Estimates from a network trained on simulations for real and hypothetical materials (not simulated directly)

crystal & symmetry & system & method & remark & result \\
\hline
Na₂H₄TeO₆ (sodium tellurate dihydrate) & C2/m & (001) face & ML-r2SCAN+rVV10 & - & E_surf 0.4 J/m^2 \\
a-Co₅₉Fe₂₅B₁₆ & - & - & ML-r²SCAN & a learned potential made the glass & formation energy per atom 0.0 eV per atom \\
Ni(001) on Mg2SiO4(100) (olivine structure) & - & - & ML-r2SCAN+rVV10 with HSE06 band edges & - & Schottky barrier to the conduction band 3.3 eV \\
Ag (silver) & - & dilute Ta solute & ML-r²SCAN & - & solution enthalpy referenced to the pure solute element 2.2 eV \\
KH₂PO₂ (potassium hypophosphite) & C2/c & - & ML-GW (G0W0@r2SCAN) & - & estimated bandgap 8.9 eV \\
CuGaTeS & Cc & N replacing Te (NTe), at the chemical potential limit most favorable to the defect & ML-r2SCAN with HSE06 band edges & further charges may be stable & midgap formation energy 2.0 eV \\
bilayer TaNi2Se3 & - & - & ML-r2SCAN+rVV10 & this method failed a lab check & interfacial work of separation 0.34 J/m^2 \\
hexagonal MoSe₂(0001)/orthorhombic SrBi₂Ta₂O₉(100) & - & - & ML-r2SCAN+rVV10 & this method failed a lab check & separation work 0.3 J/m^2 \\